Surrogate-model predictions

MgO in Fm-3m, Cd on Mg's site next to Nb on Mg's site by ML-estimated HSE06 -> binding energy (positive if they attract) (Fermi level at mid-gap) 0.16 eV
ZnO, Cd$_{Zn}$–Mg$_{Zn}$ complex by surrogate HSE06 -> binding energy (positive if they attract) (between neutral defects) 0.02 eV
tungstenite (WS$_2$) in #194, Be$_{W}$–Mg$_{W}$ complex by ML-HSE06 -> binding energy (positive if they attract) (Be_W(-1) + Mg_W(-1) → Be_W–Mg_W(-2)) 0.71 eV
GaAs, Na$_{Ga}$–Sn$_{Ga}$ complex by ML-HSE06 -> binding energy (positive if they attract) (between neutral defects) 1.6 eV